Estimates, from a fitted model

# ML-estimated bulk modulus [GPa]; ML-estimated Debye characteristic temperature [K]
ZrSe: 118 350
BPd: 209 370
Sn4Pd0.48Pt0.52 (Ccce): 79 210
C₃Ni₇: 215 430
AlSe₃Y: 38.0 220
As₂Rb (No. 64): 16.4 160
Zr₀.₀₅Tm₀.₉₅: 46.9 190
Ta0.7W0.3B: 325 550
Mo₃Sb₆.₆₇Te₀.₃₃: 113 290
GaV2: 151 470
ScNd2PO7: 143 480
B₁₂Er₂Rh₁₇Si₂: 260 480
Ti2O: 191 630
Ba8Ge5O18: 70 310
SrMnAs2O7: 69 370
AlCr₃F₁₈Mn₃: 63 430
FMgNi₄: 142 420
Nb0.7298In0.2432Te: 63 200
Zn0.94Fe0.06Se (F-43m): 64 270
F₄H₂ORbSn: 21.4 230
NiPd₂Pt: 208 290
CGeSe₂: 16.5 170
Nb₀.₁₂Mo₀.₈₈: 253 440
Yb2Bi (I4/mmm): 41.7 160